These calculated values have been blurred a little, so none is exact

Compound, System, Functional, Remark, Result
BeO, "interstitial Ni atoms in the 0 charge state, wurtzite", approximate r2SCAN, -, migration enthalpy (within the (0 0 1) plane) 0.48 eV
InGaZnO4, "Mn interstitial with charge +3, ordered crystalline, unpaired electrons: 4", approximate r2SCAN, "In r2SCAN a form with the displaced host atom further from the guest, or the host further rearranged, lies up to 0.1 eV below the lowest compact form", rate-limiting migration barrier (along [0 1 0]) 1.26 eV